Ba2Y4MgZnO10 in Pnma was studied in ML-HSE06, where its predicted electronic band gap equals 4.83 eV.
Within ML-HSE06 with spin-orbit coupling where it matters, over all directions, Li4Sb2OsO3 in I4/m is found to have an electron effective mass of 0.38 m0.